formula; symmetry; system; theory; site-exchange energy for two neighboring atoms [eV]
tetragonal Nb2Te; I-42m, #121; Nb_Te + Te_Nb antisite pair, charge: 0; ML-r2SCAN meta-GGA; 2.7